Estimated by a model fitted to DFT

YSi2(10-10) [P6/mmm] on LaPt2(111) [Fd-3m] by estimated r²SCAN+rVV10 → interfacial work of separation 2.95 J/m2
Mo2N(101) [I4_1/amd] on Rh(111) [Fm-3m] by estimated r²SCAN+rVV10 → interfacial work of separation 5 J/m2